Sc11Os4 [Fm-3m, No. 225] / ML-r2SCAN meta-GGA / 633 nm reflectance: 50.3 %
C18H24Rb2O8S2 [P-1, No. 2] / ML-r2SCAN meta-GGA / r2SCAN band gap without spin-orbit coupling: 4.34 eV
Mn3In [Immm, No. 71] / ML-r2SCAN meta-GGA / position of the lowest plasmon resonance: 13.6 eV
Mn3Ag2O2F8 [P-1, No. 2] / ML-r²SCAN+U and HSE06 / refractive index: 2.01
C10H22MnCl4O16P4 [P-1] / ML-r²SCAN+U+rVV10 / predicted direct gap Eg^dir: 3.36 eV
Sn2SiS6 [C2/c, No. 15] / ML-r²SCAN+rVV10 and r²SCAN / polaron binding energy Ep (holes): 57 meV
K2ZrFe4Au3 [F-43m, No. 216] / ML-r2SCAN meta-GGA / vF,rms: 2.55 ×10⁵ m/s
PdCo2Au [P4_332, No. 212] / ML-r2SCAN meta-GGA / 700–1350 nm absorption cross section per volume of a sphere in water in the small-particle limit: 3.65 μm²/μm³